Surrogate-model predictions

[ML-HSE06] periclase (MgO), complex of an extra, interstitial Cr atom and a H interstitial: binding energy (attraction positive) for Cr_i(+3) + H_i(+1) → Cr_i–H_i(+4) = -1.11 eV
[surrogate HSE06] monoclinic ZrO2, Ag on the Zr sublattice as a nearest neighbour of As at a site normally held by Zr: Fermi-level-dependent binding energy at the host's own trapped hole's level = 0.4 eV
[estimated HSE06] litharge-type SnO, H_i defect with a single S atom replacing O as its nearest neighbour: binding energy associated with S_O(0) + H_i(+1) → S_O–H_i(+1) = 0.15 eV
[ML-estimated HSE06] zinc-blende GaP [F-43m], S-on-P substitution with substitutional Ag on the Ga site as its nearest neighbour: complex binding energy with E_F at the conduction band's bottom = 1.16 eV